Machine-learning estimates, not calculations

crystal	space group	system	theory	remark	(1+/2+) defect level above the top of the valence band [eV]
α-Al2O3	R-3c	Nb on Al's site next to interstitial Cu	ML-estimated HSE06	shallow levels aren't counted	4.37